| Formula | Method | Remark | Static dielectric constant ε_0 |
|---|---|---|---|
| amorphous La38Y27Si19Hf16 oxide | ML-r2SCAN | a learned potential made the glass | 18.5 |
| a-SiBYAlOx (Si:B:Y:Al = 57:18:17:8) | ML-r2SCAN | a learned potential made the glass | 6.06 |
| a-LaAlNbOx (La:Al:Nb = 60:33:7) | ML-r2SCAN | a learned potential made the glass | 20.2 |
| a-SiBaCaBOx (Si:Ba:Ca:B = 59:16:15:10) | ML-r2SCAN | a learned potential made the glass | 7.24 |
| amorphous Lu75H20P5 oxide | ML-r2SCAN | a learned potential made the glass | 13.8 |
| amorphous Ga55Ge26In11W8 oxide | ML-r2SCAN | a learned potential made the glass | 10.6 |
| amorphous Al17S83 | ML-r2SCAN | a learned potential made the glass | 5.94 |
| amorphous lead strontium oxide (Pb0.92Sr0.08O) | ML-r2SCAN | a learned potential made the glass | 18.3 |